## Ag$_2$Zn$_8$Sn [C2/m, No. 12]
ML-DFT (r2SCAN) results
luminous transmittance T$_{lum}$ for a 10 nm thin film: 15.4 %

## Sc$_3$Hf$_2$Al$_3$ [Immm, No. 71]
ML-DFT (r2SCAN) results
luminous transmittance T$_{lum}$ for a 10 nm thin film: 18.9 %

## Mg$_3$Fe$_2$Cu$_4$B$_4$Rh$_3$ [Cmmm, No. 65]
ML-DFT (r2SCAN) results
luminous transmittance T$_{lum}$ for a 10 nm thin film: 23.7 %

## Zr$_3$Ti$_3$Ge$_2$P [P$\bar{6}$2m, No. 189]
ML-DFT (r2SCAN) results
luminous transmittance T$_{lum}$ for a 10 nm thin film: 28.0 %

## Hf$_2$GaNi$_2$ [Immm, No. 71]
ML-DFT (r2SCAN) results
luminous transmittance T$_{lum}$ for a 10 nm thin film: 27.5 %

## Ba$_{12}$RhAu$_6$ [R$\bar{3}$, No. 148]
ML-DFT (r2SCAN) results
luminous transmittance T$_{lum}$ for a 10 nm thin film: 50.0 %

## Sr2Au3Ga4Ru [P-4m2]
ML-DFT (r2SCAN) results
luminous transmittance T$_{lum}$ for a 10 nm thin film: 27.5 %

## Dy$_2$Cu$_{12}$In$_5$ [R$\bar{3}$m, No. 166]
ML-DFT (r2SCAN) results
luminous transmittance T$_{lum}$ for a 10 nm thin film: 29.2 %

## CsPd2P2 [I4/mmm]
ML-DFT (r2SCAN) results
luminous transmittance T$_{lum}$ for a 10 nm thin film: 57.3 %

## Sc$_5$ZnAl$_4$ [P4/mmm, No. 123]
ML-DFT (r2SCAN) results
luminous transmittance T$_{lum}$ for a 10 nm thin film: 18.7 %

## TeZr2N3 [Pnma]
ML-DFT (r2SCAN) results
luminous transmittance T$_{lum}$ for a 10 nm thin film: 53.6 %

## Nb$_2$IrPd [Pmmm, No. 47]
ML-DFT (r2SCAN) results
luminous transmittance T$_{lum}$ for a 10 nm thin film: 15.4 %

## CeNiIn [P$\bar{6}$2m, No. 189]
ML-DFT (r2SCAN) results
luminous transmittance T$_{lum}$ for a 10 nm thin film: 21.3 %

## Hf6Cr3Si2AuC2 [P-6m2]
ML-DFT (r2SCAN) results
luminous transmittance T$_{lum}$ for a 10 nm thin film: 22.7 %

## Co$_3$Rh$_4$Pt [P6$_3$/mmc, No. 194]
ML-DFT (r2SCAN) results
luminous transmittance T$_{lum}$ for a 10 nm thin film: 12.8 %

## In$_3$BiSe [P2$_1$/m, No. 11]
ML-r2SCAN+rVV10 results
luminous transmittance T$_{lum}$ for a 10 nm thin film: 17.2 %